Calculated results with some random noise added

Compound	Space group	System	Functional	Remark	Result
monoclinic HfO2	-	first-neighbour pair formed by substitutional Lu on the Hf site and the F interstitial	approximate HSE06	Lu_Hf–F_i(0) can rearrange into a lower defect; the host may rearrange around Lu_Hf–F_i(0); Lu_Hf–F_i can rearrange into a lower defect; the host may rearrange around F_i(0); F_i can rearrange into a lower defect	binding energy (positive if they attract) (between neutral defects) 0.49 eV
silicon	-	C on Si's site next to a vacancy of Si	approximate HSE06	-	complex binding energy for total charge -1 1.26 eV
MgO	Fm-3m	Ga at a site normally held by Mg adjacent to Sc substituting for Mg	approximate HSE06	-	binding energy (positive if they attract) (Fermi level at mid-gap) -0.63 eV
monoclinic Ga2O3	-	Si replacing a Ga atom beside an In_Ga substitution	approximate HSE06	-	charge-neutral pair binding energy -0.18 eV
SiGe, ordered as zinc blende (the real alloy is random)	-	C on Si's site next to a vacancy of Si	approximate HSE06	C_Si–v_Si(-2) can rearrange into a lower defect; C_Si–v_Si can rearrange into a lower defect; C_Si(0) can rearrange into a lower defect	binding energy for C_Si(0) + v_Si(-2) → C_Si–v_Si(-2) 0.04 eV
alpha-Ge	-	first-neighbour pair formed by an empty Ge lattice site and an extra F atom between lattice sites	approximate HSE06	-	binding energy (positive if they attract) (v_Ge(-1) + F_i(+1) → v_Ge–F_i(0)) 2.22 eV
wurtzite GaN	P63mc	C_N-F_N complex	approximate HSE06	-	stabilization energy of the pair in C_N(-1) + F_N(+2) → C_N–F_N(+1) 0.85 eV
4H-SiC	-	complex of the Si-on-C substitution and Cl at a site normally held by C at nearest-neighbour separation	approximate HSE06	-	pair binding energy at total charge +2 -0.13 eV
wurtzite ZnO	-	complex of gallium replacing a zinc atom and sodium at a zinc site	approximate HSE06	a level of Na_Zn may be missing	charge-conserving binding energy for Ga_Zn(+1) + Na_Zn(-1) → Ga_Zn–Na_Zn(0) 0.15 eV
zinc-blende GaAs	-	vacancy of Ga next to interstitial H	approximate HSE06	v_Ga–H_i can rearrange into a lower defect; v_Ga can rearrange into a lower defect	charge-conserving binding energy for v_Ga(-1) + H_i(+1) → v_Ga–H_i(0) 1.83 eV
theta-Al2O3	-	one H atom in an interstitial position next to one Hf atom in place of a host Al atom	approximate HSE06	-	E_B (neutral) 3.96 eV
monoclinic ZrO2	-	Ga-on-Zr substitution in the first coordination shell of Al substituting for Zr	approximate HSE06	-	binding energy in the neutral charge state 1.39 eV